Surrogate-model predictions

When the H-Cu pair (H_i–Cu_i) in α-quartz GeO2 in #152 is calculated with estimated HSE06 hybrid DFT (remark: shallow levels aren't counted), the (0/+2) defect level above the top of the valence band is 3.32 eV.
When Cd on Zr's site next to Cl on O's site in monoclinic ZrO2 in P21/c is calculated with ML-estimated HSE06 hybrid DFT (remark: shallow levels aren't counted), the (-1/+1) defect level above the top of the valence band is 1.12 eV.
When the Cr-O pair (Cr_i–O_As) in GaAs (gallium arsenide) is calculated with ML-HSE06 hybrid DFT (remark: shallow levels aren't counted), the (0/+1) defect level above the top of the valence band is 0.72 eV.
When Ba on Al's site next to Si on O's site in θ-Al2O3 in C2/m is calculated with ML-HSE06 hybrid DFT (remark: shallow levels aren't counted), the (+3/+4) defect level above the top of the valence band is 0.91 eV.
We ran ML-estimated HSE06 hybrid DFT on Ag on C's site next to Bi on Si's site in 4H-SiC in P63mc (remark: shallow levels aren't counted) and found that its (0/+1) defect level above the top of the valence band is 0.89 eV.
We ran ML-estimated HSE06 hybrid DFT on the Ga-F pair (Ga_i–F_O) in β-Ga2O3 (remark: shallow levels aren't counted) and found that its (0/+2) defect level above the top of the valence band is 3.97 eV.
When C on O's site next to Se on O's site in α-quartz SiO2 in P3221 is calculated with ML-HSE06 hybrid DFT (remark: shallow levels aren't counted), the (-2/-1) defect level above the top of the valence band is 5.41 eV.
We ran ML-predicted HSE06 hybrid DFT on the Co-Cd pair (Co_i–Cd_Al) in AlN (aluminum nitride) (remark: shallow levels aren't counted) and found that its (-2/-1) defect level above the top of the valence band is 5.59 eV.
We ran ML-predicted HSE06 hybrid DFT on the vacancy-La pair (Vac_Hf–La_Hf) in ferroelectric orthorhombic HfO2 (remark: shallow levels aren't counted) and found that its (-2/-1) defect level above the top of the valence band is 1.97 eV.
When the Ti-Mg pair (Ti_Hf–Mg_Zr) in HfZrO4 (hafnium zirconium oxide) in #7 (alloy in an ordered configuration) is calculated with estimated HSE06 hybrid DFT (remark: shallow levels aren't counted), the (-2/0) defect level above the top of the valence band is 1.18 eV.
When the N-F pair (N_i–F_O) in hexagonal La2O3 is calculated with ML-predicted HSE06 hybrid DFT (remark: shallow levels aren't counted), the (0/+2) defect level above the top of the valence band is 2.34 eV.
We ran ML-HSE06 hybrid DFT on the Fe-Ca pair (Fe_i–Ca_In) in bixbyite In2O3 in #206 (remark: shallow levels aren't counted) and found that its (0/+1) defect level above the top of the valence band is 2.34 eV.
When the Ni-Ca pair (Ni_i–Ca_Sn) in rutile SnO2 in #136 is calculated with estimated HSE06 hybrid DFT (remark: shallow levels aren't counted), the (+1/+2) defect level above the top of the valence band is 0.35 eV.
When the Br-Br pair (Br_Te–Br_Te) in CdTe (cadmium telluride) is calculated with ML-predicted HSE06 hybrid DFT (remark: shallow levels aren't counted), the (0/+2) defect level above the top of the valence band is 1.46 eV.
We ran estimated HSE06 hybrid DFT on vanadium at an interstitial site complexed with Fe at an interstitial site in cubic Y2O3 (remark: shallow levels aren't counted) and found that its (+1/+2) defect level above the top of the valence band is 3.45 eV.
We ran estimated HSE06 hybrid DFT on Li on B's site next to Ti on B's site in h-BN in P63/mmc (remark: shallow levels aren't counted) and found that its (-2/-1) defect level above the top of the valence band is 4.77 eV.